Surrogate-model predictions

* bixbyite In2O3 [Ia-3], Al on In's site next to interstitial Na: ML-predicted hybrid DFT (HSE06) binding energy of the complex ((Al(In)–Na(i))^• from Al(In)^× + Na(i)^•, energy released on pairing) 0.22 eV
* 4H-SiC [P63mc, no. 186], vacancy-mediated manganese diffusion on the silicon sublattice, 3+ charge state: ML-predicted hybrid DFT (HSE06) migration barrier 5.57 eV
* alpha-Al2O3, beryllium-carbon pair (Be(Al)–C(Al)): surrogate hybrid DFT (HSE06) binding energy of the complex (Fermi level at the valence band maximum, energy released on pairing) -0.04 eV
* zinc-blende GaAs [F-43m], B on Ga's site next to interstitial Cl: surrogate hybrid DFT (HSE06) (remark: shallow levels aren't counted) (0/-) defect level below the bottom of the conduction band 0.55 eV
* zircon-type ZrSiO4, cadmium-sodium pair (Cd(Zr)–Na(Si)): estimated hybrid DFT (HSE06) (remark: shallow levels aren't counted) (3-/4-) defect level above the top of the valence band 3.16 eV
* rhombohedral perovskite LaAlO3, titanium-vacancy pair (Ti(Al)–Va(La)): ML-estimated hybrid DFT (HSE06) (remark: shallow levels aren't counted) (2+/+) defect level above the top of the valence band 0.16 eV
* β-Ga2O3, germanium-copper pair (Ge(Ga)–Cu(i)): ML-hybrid DFT (HSE06) (remark: shallow levels aren't counted) (3+/2+) defect level above the top of the valence band 1.46 eV
* InP, arsenic-vacancy pair (As(In)–Va(In)): surrogate hybrid DFT (HSE06) binding energy of the complex ((As(In)–Va(In))^• from As(In)^•• + Va(In)′, energy released on pairing) 1.01 eV
* A-La2O3, carbon-gallium pair (C(La)–Ga(La)): ML-estimated hybrid DFT (HSE06) binding energy of the complex ((C(La)–Ga(La))′′′′′ from C(La)′′′′′ + Ga(La)^×, energy released on pairing) 0.66 eV
* MgO, migration of the cobalt interstitial, 1- charge state: ML-estimated DFT (r2SCAN) migration barrier 0.61 eV
* rutile SnO2, antimony-silicon pair (Sb(Sn)–Si(Sn)): estimated hybrid DFT (HSE06) binding energy of the complex ((Sb(Sn)–Si(Sn))^• from Sb(Sn)^• + Si(Sn)^×, energy released on pairing) 0.11 eV
* beta-Si3N4, beryllium-hydrogen pair (Be(Si)–H(i)): surrogate hybrid DFT (HSE06) binding energy of the complex ((Be(Si)–H(i))^× from Be(Si)′ + H(i)^•, energy released on pairing) 1.49 eV
* monoclinic ZrO2 [P21/c, no. 14], barium-chlorine pair (Ba(Zr)–Cl(i)): surrogate hybrid DFT (HSE06) (remark: shallow levels aren't counted) (2-/3-) defect level above the top of the valence band 3.94 eV
* CaF2 [Fm-3m, no. 225], carbon-tungsten pair (C(F)–W(Ca)): ML-estimated hybrid DFT (HSE06) (remark: shallow levels aren't counted) (2+/+) defect level below the bottom of the conduction band 5.72 eV
* wurtzite BeO [P63mc, no. 186], barium-vacancy pair (Ba(Be)–Va(O)): ML-estimated hybrid DFT (HSE06) binding energy of the complex ((Ba(Be)–Va(O))^•• from Ba(Be)^× + Va(O)^••, energy released on pairing) 3.99 eV
* cubic Sc2O3, chlorine-phosphorus pair (Cl(O)–P(Sc)): ML-estimated hybrid DFT (HSE06) (remark: shallow levels aren't counted) (+/-) defect level above the top of the valence band 4.47 eV
* zincblende ZnS [F-43m, no. 216], migration of the titanium interstitial, 4+ charge state: estimated hybrid DFT (HSE06) migration barrier 1.78 eV
* C [Fd-3m, no. 227], selenium-silicon pair (Se(C)–Si(C)): estimated hybrid DFT (HSE06) binding energy of the complex ((Se(C)–Si(C))^• from Se(C)^• + Si(C)^×, energy released on pairing) -0.85 eV
* GaN, sulfur-fluorine pair (S(N)–F(i)): ML-hybrid DFT (HSE06) binding energy of the complex ((S(N)–F(i))^•• from S(N)^• + F(i)^•, energy released on pairing) -0.28 eV
* rutile TiO2 [P42/mnm, no. 136], hafnium-indium pair (Hf(Ti)–In(Ti)): ML-predicted hybrid DFT (HSE06) (remark: shallow levels aren't counted) acceptor ionization energy (0/-) 0.34 eV
* Si, pair made of a sulfur substitutional and interstitial vanadium: ML-estimated hybrid DFT (HSE06) binding energy of the complex (Fermi level at the valence band maximum, energy released on pairing) -0.23 eV
* sinoite (Si2N2O), tin-vacancy pair (Sn(Si)–Va(Si)): surrogate hybrid DFT (HSE06) binding energy of the complex ((Sn(Si)–Va(Si))′ from Sn(Si)^× + Va(Si)′, energy released on pairing) 1.38 eV
* ordered ferroelectric HfZrO4 [Pc, no. 7], migration of the iron interstitial, neutral charge state: surrogate DFT (r2SCAN) migration barrier 1.46 eV
* AlN, pair made of zinc at the aluminum position and interstitial vanadium: ML-predicted hybrid DFT (HSE06) (remark: shallow levels aren't counted) acceptor ionization energy (0/-) 4.81 eV